ML-r²SCAN+rVV10 predicts that P-43m Cu3VS4(110) on C2/m P2Te3(001) (remark: this method failed a lab check) has an interface separation energy of 0.56 J/m^2.
ML-r2SCAN gives amorphous Ge$_{0.57}$Se$_{0.27}$Ga$_{0.16}$ (remark: a learned potential made the glass) a DC dielectric constant of 19.5.